Surrogate-model predictions (not simulated directly).

crystal & space group & theory & photon energy hν at the 10 per micron onset of direct absorption [eV] \\
\hline
orthorhombic ordered SiTe$_{0.25}$Se$_{0.75}$ & Pmn2$_{1}$ & ML-r2SCAN+rVV10 shifted to the HSE06 gap & 1.15 \\
triclinic SnAl$_{2}$ZnO$_{6}$ & P$\bar{1}$ & ML-r2SCAN+rVV10 shifted to the HSE06 gap & 5.61 \\
C11H9N3O2S & P21 & ML-r2SCAN+rVV10 shifted to the HSE06 gap & 3.58 \\
orthorhombic Sr$_{4}$SiGeS$_{8}$ & P222 & ML-r2SCAN+rVV10 shifted to the HSE06 gap & 4.41 \\
tetragonal PuPaLi$_{2}$N$_{4}$ & I$\bar{4}$m2 & ML-r2SCAN shifted to the HSE06 gap & 2.03 \\
rhombohedral W$_{3}$HfK$_{2}$O$_{12}$ & R$\bar{3}$m & ML-r2SCAN shifted to the HSE06 gap & 4.45 \\
monoclinic C$_{4}$H$_{7}$Br$_{3}$O$_{5}$S & Cc & ML-r2SCAN+rVV10 shifted to the HSE06 gap & 6.05 \\
triclinic KGe$_{2}$VBr$_{8}$ & P$\bar{1}$ & ML-r2SCAN+U+rVV10 shifted to the HSE06 gap & 3.09 \\
monoclinic Sr$_{2}$K$_{7}$F$_{11}$ & C2/c & ML-r2SCAN shifted to the HSE06 gap & 9.17 \\
tetragonal Lu$_{2}$Bi$_{2}$BaO$_{7}$ & I4/mmm & ML-r2SCAN+U shifted to the HSE06 gap & 3.68 \\
triclinic Fe$_{10}$H$_{16}$BrN$_{2}$S$_{4}$Sb & P$\bar{1}$ & ML-r2SCAN+rVV10 shifted to the HSE06 gap & 2.44 \\
Mg4CaTe5 & P3221 & ML-r2SCAN+rVV10 shifted to the HSE06 gap & 3.66 \\
P2N7H12Br & P-1 & ML-r2SCAN+rVV10 shifted to the HSE06 gap & 7.14 \\
monoclinic B$_{2}$H$_{8}$AuBrN$_{4}$S$_{2}$ & C2/c & ML-r2SCAN+rVV10 shifted to the HSE06 gap & 3.89 \\
triclinic Zr$_{6}$Ag$_{6}$HCl$_{18}$ & P1 & ML-r2SCAN shifted to the HSE06 gap & 1.86 \\
orthorhombic Sr$_{2}$OIF & Cmme & ML-r2SCAN+rVV10 shifted to the HSE06 gap & 5.58 \\